All results below come from a machine-learned surrogate that estimates what the named method would give; none is a calculation or measurement. Some random noise has been added.

In this work, the complex binding energy (isolated defects minus complex) for neutral pair from neutral constituents for a substitutional La atom paired with a substitutional Ti atom in Ge at the estimated HSE06 level is 2.3 eV.
Question: For the Zr–Na complex (Zr$_\text{i}$–Na$_\text{i}$) in zinc-blende SiGe (ordered mixed crystal), what is the binding energy (positive if they attract) (between neutral defects) in estimated HSE06? Answer: 0.9 eV.
Within the estimated HSE06 approximation, the binding energy (positive if they attract) (between neutral defects) for the ($\mathrm{Pt_{Ge}}$–$\mathrm{Sc_{i}}$) defect complex in zinc-blende Si$_{0.5}$Ge$_{0.5}$ (chemically ordered alloy) takes the value about 2.0 eV.
For the dopant-decorated vacancy B4V in Ge after capturing the Ti interstitial (remark: all defects neutral), the incremental interstitial binding energy at the estimated HSE06 level of theory is 4.5 eV.
For the Zn_i defect attached to a monovacancy with one In substituted in its first shell in silicon, estimated HSE06 gives the sequential binding energy (energy with which the preformed neutral cluster holds one further neutral interstitial) as 4.1 eV.
Density functional theory with estimated HSE06 puts the total binding energy (fully separated minus clustered, neutral charge states throughout) for a single P2AsV defect in diamond cubic Si at 4.9 eV.
In this work, the binding energy of the complex for neutral pair from neutral constituents (> 0 is attractive) for gold at the germanium position next to sulfur at the silicon position (Au_Ge–S_Si) in zinc-blende SiGe (ordered alloy) at the estimated HSE06 level is 1.83 eV.
